Estimated by a model fitted to DFT

Formula & Space group & Case & Functional & Result \\
\hline
HfZrO4 & Pc & Y on Hf's site next to interstitial Co, an ordered alloy & surrogate DFT-HSE06 & E$_{bind}$ for (Y$_{\mathrm{Hf}}$–Co$_{\mathrm{i}}$)$^{-2}$ from Y$_{\mathrm{Hf}}^{-1}$ + Co$_{\mathrm{i}}^{-1}$ (positive = bound) 0.08 eV \\
zinc-blende GaSb & - & F$_{\mathrm{Sb}}$-Sc$_{\mathrm{Ga}}$ associate & ML-DFT-HSE06 & E$_{bind}$ for (F$_{\mathrm{Sb}}$–Sc$_{\mathrm{Ga}}$)$^{0}$ from F$_{\mathrm{Sb}}^{0}$ + Sc$_{\mathrm{Ga}}^{0}$ (positive = bound) 0.87 eV \\
m-HfO$_2$ & - & Sr$_{\mathrm{Hf}}$-Ni$_{\mathrm{i}}$ associate & ML-DFT-HSE06 & E$_{bind}$ for neutral pair from neutral constituents (positive = bound) 4.55 eV \\
tungstenite (WS$_2$) & P6$_3$/mmc, #194 & Si$_{\mathrm{S}}$-Ti$_{\mathrm{W}}$ associate & surrogate DFT-HSE06 & E$_{bind}$ for neutral pair from neutral constituents (positive = bound) 0.51 eV \\
ZB GaAs & - & S$_{\mathrm{As}}$-Ti$_{\mathrm{Ga}}$ associate & ML-DFT-HSE06 & E$_{bind}$ for E$_F$ at midgap (positive = bound) 0.19 eV \\
zinc-blende Si$_{0.5}$Ge$_{0.5}$ & - & C$_{\mathrm{Si}}$-Mn$_{\mathrm{Ge}}$ associate, alloy with ordered site occupancy & ML-estimated DFT-HSE06 & E$_{bind}$ for (C$_{\mathrm{Si}}$–Mn$_{\mathrm{Ge}}$)$^{0}$ from C$_{\mathrm{Si}}^{0}$ + Mn$_{\mathrm{Ge}}^{0}$ (positive = bound) 0.5 eV \\
diamond-cubic Ge & Fd-3m, #227 & P$_{\mathrm{Ge}}$-Cu$_{\mathrm{i}}$ associate & estimated DFT-HSE06 & E$_{bind}$ for (P$_{\mathrm{Ge}}$–Cu$_{\mathrm{i}}$)$^{0}$ from P$_{\mathrm{Ge}}^{+1}$ + Cu$_{\mathrm{i}}^{+1}$ + 2 e⁻ (positive = bound) 0.12 eV \\
α-GaN & - & Fe$_{\mathrm{Ga}}$-Ga$_{\mathrm{i}}$ associate & surrogate DFT-HSE06 & E$_{bind}$ for neutral pair from neutral constituents (positive = bound) 2.39 eV \\
theta-Al$_2$O$_3$ & - & Br$_{\mathrm{O}}$-N$_{\mathrm{O}}$ associate & ML-predicted DFT-HSE06 & E$_{bind}$ for E$_F$ at the CBM (positive = bound) 0.03 eV \\
monoclinic ZrO2 & P21/c & Be on Zr's site next to Ga on Zr's site & surrogate DFT-HSE06 & E$_{bind}$ for E$_F$ at the CBM (positive = bound) 0.02 eV \\
wurtzite ZnO & - & B on Zn's site next to P on Zn's site & estimated DFT-HSE06 & E$_{bind}$ for (B$_{\mathrm{Zn}}$–P$_{\mathrm{Zn}}$)$^{+4}$ from B$_{\mathrm{Zn}}^{+1}$ + P$_{\mathrm{Zn}}^{+3}$ (positive = bound) -0.76 eV \\
bixbyite Y$_2$O$_3$ & - & Fe$_{\mathrm{Y}}$-Ge$_{\mathrm{Y}}$ associate & ML-DFT-HSE06 & E$_{bind}$ for (Fe$_{\mathrm{Y}}$–Ge$_{\mathrm{Y}}$)$^{+2}$ from Fe$_{\mathrm{Y}}^{+1}$ + Ge$_{\mathrm{Y}}^{+1}$ (positive = bound) 0.28 eV \\
beta-Ga$_2$O$_3$ & - & As$_{\mathrm{O}}$-Mo$_{\mathrm{Ga}}$ associate & ML-predicted DFT-HSE06 & E$_{bind}$ for (As$_{\mathrm{O}}$–Mo$_{\mathrm{Ga}}$)$^{+3}$ from As$_{\mathrm{O}}^{+1}$ + Mo$_{\mathrm{Ga}}^{+2}$ (positive = bound) -0.13 eV \\
2H-WSe$_2$ & - & Ba$_{\mathrm{W}}$-Va$_{\mathrm{Se}}$ associate & estimated DFT-HSE06 & E$_{bind}$ for (Ba$_{\mathrm{W}}$–Va$_{\mathrm{Se}}$)$^{-1}$ from Ba$_{\mathrm{W}}^{-1}$ + Va$_{\mathrm{Se}}^{0}$ (positive = bound) 1.53 eV \\
alpha-quartz SiO$_2$ & - & P$_{\mathrm{O}}$-Va$_{\mathrm{O}}$ associate & surrogate DFT-HSE06 & E$_{bind}$ for (P$_{\mathrm{O}}$–Va$_{\mathrm{O}}$)$^{-1}$ from P$_{\mathrm{O}}^{-1}$ + Va$_{\mathrm{O}}^{0}$ (positive = bound) 0.83 eV \\
Hf1 O4 Si1 & I4$_1$/amd, #141 & K$_{\mathrm{Hf}}$-Sc$_{\mathrm{Hf}}$ associate & ML-DFT-HSE06 & E$_{bind}$ for (K$_{\mathrm{Hf}}$–Sc$_{\mathrm{Hf}}$)$^{-4}$ from K$_{\mathrm{Hf}}^{-3}$ + Sc$_{\mathrm{Hf}}^{-1}$ (positive = bound) -0.85 eV \\
diamond cubic Si & Fd-3m & C on Si's site next to Cl on Si's site & ML-estimated DFT-HSE06 & E$_{bind}$ for E$_F$ at the CBM (positive = bound) 1.3 eV \\
MgO & Fm-3m & Be on Mg's site next to F on O's site & surrogate DFT-HSE06 & E$_{bind}$ for (Be$_{\mathrm{Mg}}$–F$_{\mathrm{O}}$)$^{-1}$ from Be$_{\mathrm{Mg}}^{-1}$ + F$_{\mathrm{O}}^{+1}$ + e⁻ (positive = bound) 1.23 eV \\
4H-SiC & P6$_3$mc, #186 & Ga$_{\mathrm{C}}$-Si$_{\mathrm{C}}$ associate & ML-estimated DFT-HSE06 & E$_{bind}$ for E$_F$ at the VBM (positive = bound) 0.81 eV \\
rutile SnO$_2$ & - & Br$_{\mathrm{O}}$-Ca$_{\mathrm{Sn}}$ associate & surrogate DFT-HSE06 & E$_{bind}$ for (Br$_{\mathrm{O}}$–Ca$_{\mathrm{Sn}}$)$^{+1}$ from Br$_{\mathrm{O}}^{+1}$ + Ca$_{\mathrm{Sn}}^{0}$ (positive = bound) 1.93 eV \\
wurtzite BeO & P63mc & vacancy of Be next to interstitial N & surrogate DFT-HSE06 & E$_{bind}$ for (Va$_{\mathrm{Be}}$–N$_{\mathrm{i}}$)$^{-5}$ from Va$_{\mathrm{Be}}^{-2}$ + N$_{\mathrm{i}}^{-3}$ (positive = bound) -1.58 eV \\
rhombohedral LaAlO$_3$ & - & Si$_{\mathrm{La}}$-C$_{\mathrm{i}}$ associate & estimated DFT-HSE06 & E$_{bind}$ for (Si$_{\mathrm{La}}$–C$_{\mathrm{i}}$)$^{+3}$ from Si$_{\mathrm{La}}^{+1}$ + C$_{\mathrm{i}}^{+2}$ (positive = bound) 2.56 eV \\
2H-MoS$_2$ & - & Si$_{\mathrm{Mo}}$-H$_{\mathrm{i}}$ associate & estimated DFT-HSE06 & E$_{bind}$ for E$_F$ at the VBM (positive = bound) 0.8 eV \\
anatase (TiO$_2$) & - & Nb$_{\mathrm{Ti}}$-Li$_{\mathrm{i}}$ associate & ML-estimated DFT-HSE06 & E$_{bind}$ for (Nb$_{\mathrm{Ti}}$–Li$_{\mathrm{i}}$)$^{+2}$ from Nb$_{\mathrm{Ti}}^{+1}$ + Li$_{\mathrm{i}}^{+1}$ (positive = bound) -0.12 eV \\
B1 N1 & F-43m, #216 & Al$_{\mathrm{B}}$-La$_{\mathrm{B}}$ associate & ML-DFT-HSE06 & E$_{bind}$ for (Al$_{\mathrm{B}}$–La$_{\mathrm{B}}$)$^{+2}$ from Al$_{\mathrm{B}}^{0}$ + La$_{\mathrm{B}}^{+2}$ (positive = bound) 0.34 eV \\
α-CaF$_2$ & - & Nb$_{\mathrm{Ca}}$-Ti$_{\mathrm{Ca}}$ associate & ML-DFT-HSE06 & E$_{bind}$ for (Nb$_{\mathrm{Ca}}$–Ti$_{\mathrm{Ca}}$)$^{-2}$ from Nb$_{\mathrm{Ca}}^{-1}$ + Ti$_{\mathrm{Ca}}^{-1}$ (positive = bound) 0.74 eV \\
wurtzite AlN & P63mc & In on Al's site next to interstitial O & ML-estimated DFT-HSE06 & E$_{bind}$ for E$_F$ at midgap (positive = bound) -0.04 eV \\
InGaZnO4 & P2/m & Nb on Ga's site next to Zr on In's site, an ordered alloy & ML-predicted DFT-HSE06 & E$_{bind}$ for E$_F$ at midgap (positive = bound) -0.35 eV \\
zinc-blende GaP & F-43m & interstitial Cu next to interstitial H & estimated DFT-HSE06 & E$_{bind}$ for (Cu$_{\mathrm{i}}$–H$_{\mathrm{i}}$)$^{+2}$ from Cu$_{\mathrm{i}}^{+1}$ + H$_{\mathrm{i}}^{+1}$ (positive = bound) -0.16 eV \\
hexagonal La$_2$O$_3$ & P-3m1, #164 & Al$_{\mathrm{La}}$-Cl$_{\mathrm{O}}$ associate & surrogate DFT-HSE06 & E$_{bind}$ for (Al$_{\mathrm{La}}$–Cl$_{\mathrm{O}}$)$^{0}$ from Al$_{\mathrm{La}}^{-1}$ + Cl$_{\mathrm{O}}^{+1}$ (positive = bound) 0.93 eV \\
beta-Si$_3$N$_4$ & - & C$_{\mathrm{N}}$-Cr$_{\mathrm{i}}$ associate & estimated DFT-HSE06 & E$_{bind}$ for (C$_{\mathrm{N}}$–Cr$_{\mathrm{i}}$)$^{0}$ from C$_{\mathrm{N}}^{-1}$ + Cr$_{\mathrm{i}}^{+1}$ (positive = bound) 1.44 eV \\
zinc-blende ZnSe & - & Al$_{\mathrm{Zn}}$-Mn$_{\mathrm{i}}$ associate & ML-estimated DFT-HSE06 & E$_{bind}$ for neutral pair from neutral constituents (positive = bound) 0.64 eV \\